Machine-learning estimates, not calculations

beta-gallium(III) oxide (No. 12), Cu_i–Na_i pair / ML-HSE06 hybrid DFT (remark: shallow levels aren't counted) / charge-state transition level (0/+2) referenced to the VBM: 3.69 eV